{"compound": "Cd2Be2Te3Se", "space_group": "C2", "method": "ML-HSEsol", "static k value": 9.4}
{"compound": "film of Co(0001) on FeB-type TiSi(001)", "method": "ML-r2SCAN+rVV10", "remark": "this method failed a lab check", "work of separation [J/m2]": 3.67}
{"compound": "amorphous Fe27Ta22Zr51 alloy", "method": "ML-DFT-r2SCAN", "remark": "a learned potential made the glass", "energy of formation [eV atom⁻¹]": 0.13}
{"compound": "Sb3Sc on amorphous ZrO2", "method": "ML-DFT-r2SCAN", "remark": "a learned potential made the glass; this method failed a lab check", "gate electrode EWF [eV]": 3.86}
{"compound": "CuAu(001) [P4/mmm]/BeS(111)A [F-43m], lattice match 4", "method": "ML-r2SCAN+rVV10 with HSE06 band edges", "remark": "this method failed a lab check", "electron Schottky barrier [eV]": 1.51}
{"compound": "Zr3SnZn3", "space_group": "Imm2", "method": "ML-DFT-r2SCAN", "estimated energy gap [eV]": 0.00}
{"compound": "AgGaS2(101) [I-42d] grown on AlInAs2(100) [P-4m2] [zincblende (110)]", "method": "ML-r2SCAN+rVV10 with HSE06 band edges", "VBM of AgGaS2 relative to AlInAs2 [eV]": -0.77}
{"compound": "Sm5Y6Lu9Br20O20", "space_group": "Pmn2_1", "method": "ML-r2SCAN+rVV10", "remark": "4f levels left out", "estimated energy gap [eV]": 3.88}
{"compound": "tantalum digermanide (TaGe2)", "space_group": "R3m", "system": "Va_Ge migration, path: the easiest", "method": "ML-r2SCAN+rVV10 on a learned potential's paths", "diffusion barrier [eV]": 0.34}
{"compound": "Y4HfN5", "space_group": "R-3m", "method": "ML-DFT-r2SCAN", "B_0 [GPa]": 191}
{"compound": "a-Sc0.6Si0.4O1.7 in contact with GaN", "method": "ML-r2SCAN with hybrid band edges", "remark": "a learned potential made the glass; this method failed a lab check", "electron tunneling barrier [eV]": 2.78}
{"compound": "Re impurity in Ni at T = 800 K", "method": "ML-DFT-r2SCAN", "ΔG_seg (bulk → GB) [eV]": -0.16}